Estimates, from a fitted model

# ML-estimated melting point [K]
Sc2BeOs3O10, 1700
CsIn, 740
AuGa4, 530
Tl3PO4, 830
FeGe3P3, 1100
MnAlIn7Te4S9, 1200
LuNiRh2, 1800
Zr14As3, 1900
CrS3, 1100
AlSb8O15, 1100
ZrInCo2, 1700
HgSb3O5, 890
KMgI3, 720
Ga4PdO7, 1700
Na3SF7, 570
K2HoBr3Cl2, 900